Estimates, from a fitted model

Each compound, then its ML-estimated electron effective mass [m₀]
InPrS3 [Cmcm, No. 63] is 0.52
AlInO4Zn is 0.301
Cd2SO is 0.159
Pb0.81Sn0.19S is 0.152
K0.8Na0.2HS is 0.454
Ba4Ta6TiO21 is 1.31
Ag3Cl9MnRb2 is 9.3
Cd1.45In0.3Sc0.8Sn0.45O4 is 0.305